A fitted model's guesses for real and hypothetical materials (not first-principles results):

InP0.0625As0.9375/In0.0625Al0.5Ga0.4375As0.8125P0.1875, pseudomorphic on GaAs(001) / ML-HSE06 with spin–orbit coupling (remark: this method failed a lab check) / VBO (InAs0.9375P0.0625 relative to In0.0625Al0.5Ga0.4375As0.8125P0.1875): 0.64 eV
Ga0.1875In0.8125As/Al0.5625In0.4375As, pseudomorphic on In0.75Al0.25As(001) / ML-HSE06 with spin–orbit coupling (remark: this method failed a lab check) / VBO (In0.8125Ga0.1875As relative to In0.4375Al0.5625As): 0.23 eV
InP0.4375As0.5625/Ga0.25In0.75As, pseudomorphic on InP(110) / ML-HSE06 with spin–orbit coupling (remark: this method failed a lab check) / VBO (InAs0.5625P0.4375 relative to In0.75Ga0.25As): -0.16 eV
Ga0.5In0.5P/Ga0.6875In0.3125As, pseudomorphic on InP(110) / ML-HSE06 with spin–orbit coupling (remark: this method failed a lab check) / VBO (In0.5Ga0.5P relative to In0.3125Ga0.6875As): -0.35 eV
InP0.375As0.625/In0.375Ga0.625P0.9375Sb0.0625, pseudomorphic on InP(001) / ML-HSE06 with spin–orbit coupling (remark: this method failed a lab check) / VBO (InAs0.625P0.375 relative to In0.375Ga0.625P0.9375Sb0.0625): 0.02 eV
In0.0625Al0.0625Ga0.875P/Al0.125Ga0.875As0.9375Sb0.0625 on GaAs(001) / ML-HSE06 with spin–orbit coupling (remark: this method failed a lab check) / VBO (In0.0625Al0.0625Ga0.875P relative to Al0.125Ga0.875As0.9375Sb0.0625): -0.39 eV
Hg0.4375Cd0.5625S0.6875Se0.3125/AlSb0.5625As0.4375, pseudomorphic on InP(001) / ML-HSE06 with spin–orbit coupling (remark: this method failed a lab check) / VBO (Hg0.4375Cd0.5625S0.6875Se0.3125 relative to AlAs0.4375Sb0.5625): -0.90 eV
InAs/Cd0.8125Mg0.1875Se on InP(110) / ML-HSE06 with spin–orbit coupling (remark: this method failed a lab check) / VBO (InAs relative to Cd0.8125Mg0.1875Se): 1.07 eV